Crystal, Symmetry, System, Theory, Ionization energy [eV]
C2H3NaS3 (001) surface, "P2_1/c, No. 14", from the bulk band edges, ML-HSE06, 6.0
AlPO4, P-6m2, "(11-20) surface, from the bulk band edges", ML-HSE06, 9.5
Ca2SeTe, R-3m, "(21-34) surface, from the bulk band edges", ML-r2SCAN+rVV10, 4.8
GeO2 (100) surface, "I-43m, No. 217", from the bulk band edges, ML-r²SCAN, 9.7
CrTiSnO6 (110) surface, "P4_2nm, No. 102", from the bulk band edges, ML-HSE06, 7.8
Be2Te3O8, C2/c, "(11-1) surface, from the bulk band edges", ML-r²SCAN, 6.5
CaMgTi2O6 (10-11) surface, "P-3, No. 147", from the bulk band edges, ML-r²SCAN, 7.4
PbBe4TiO7 (110) surface, "F-43m, No. 216", from the bulk band edges, ML-HSE06, 6.9
Au2SnCl4·H2O (011) surface, "Pnma, No. 62", from the bulk band edges, ML-HSE06, 6.7
GaFe2Si3H12N3O12 (10-3) surface, "P-1, No. 2", from the bulk band edges, ML-r²SCAN, 6.4
Li7UO6 (01-18) surface, "R3, No. 146", from the bulk band edges, ML-r2SCAN+U, 3.8
Sr2S4O11, P-1, "(010) surface, from the bulk band edges", ML-HSE06, 7.5